Surrogate-model predictions

ML-HSE06 run on zinc-blende ZnS in F-43m, Si-Al pair (Si_Zn–Al_Zn) finished: binding energy (positive if they attract) (Al_Zn(+1) + Si_Zn(0) → Al_Zn–Si_Zn(+1)) = 0.23 eV
ML-predicted HSE06 run on quartz (SiO₂) in P3₂21, P-Ga pair (P_Si–Ga_O) (remark: shallow levels aren't counted) finished: transition level above valence band (0/-2) = 6.82 eV
surrogate HSE06 run on hexagonal La2O3 in P-3m1, Hf on La's site next to Zn on La's site (remark: shallow levels aren't counted) finished: transition level above valence band (0/-2) = 4.73 eV
surrogate HSE06 run on hexagonal BN, K-Y pair (Kᵢ–Y_B) (remark: shallow levels aren't counted) finished: transition level above valence band (+1/0) = 4.26 eV
ML-predicted HSE06 run on ZnTe in F-43m, Fe-Y pair (Feᵢ–Y_Zn) finished: binding energy (positive if they attract) (Y_Zn(+1) + Fe_i(+1) → Y_Zn–Fe_i(+2)) = -0.14 eV
ML-HSE06 run on ZnGaInO₄ in P2/m, Y-W pair (Y_Zn–W_Zn), ordered alloy structure (remark: shallow levels aren't counted) finished: transition level below conduction band (+4/+3) = 1.21 eV
ML-estimated HSE06 run on 3C-SiC in F-43m, La–vacancy pair moving on the C sublattice, -1 charge state finished: migration barrier = 5.22 eV
ML-HSE06 run on monoclinic HfO₂ in P2₁/c, F-Cu pair (Fᵢ–Cuᵢ) finished: binding energy (positive if they attract) (Cu_i(-1) + F_i(-1) → Cu_i–F_i(-2)) = 0.22 eV
estimated HSE06 run on sinoite (Si₂N₂O), vacancy-As pair (V_O–As_O) (remark: shallow levels aren't counted) finished: transition level above valence band (+2/+1) = 1.17 eV
ML-estimated HSE06 run on monoclinic ZrO2 in P21/c, P on O's site next to Ti on Zr's site finished: binding energy (positive if they attract) (between neutral defects) = 0.72 eV
ML-estimated HSE06 run on diamond cubic Si, In-Be pair (In_Si–Be_Si) (remark: shallow levels aren't counted) finished: transition level above valence band (-1/-2) = 0.58 eV
ML-estimated HSE06 run on hexagonal GaN, Li-Y pair (Liᵢ–Y_Ga) finished: binding energy (positive if they attract) (between neutral defects) = 0.11 eV
estimated HSE06 run on theta-Al₂O₃ in C2/m, Cl-C pair (Clᵢ–C_O) finished: binding energy (positive if they attract) (Fermi level at the conduction band's bottom) = -0.2 eV
estimated r²SCAN run on rutile GeO₂ in P4₂/mnm, Fe–vacancy pair moving on the Ge sublattice, neutral finished: migration barrier = 3.19 eV
estimated r²SCAN run on rock-salt MgO in Fm-3m, Coᵢ diffusion, +2 charge state finished: migration barrier = 0.58 eV
ML-estimated r²SCAN run on wurtzite ZnO in P6₃mc, Ptᵢ diffusion, +2 charge state finished: migration barrier = 1.16 eV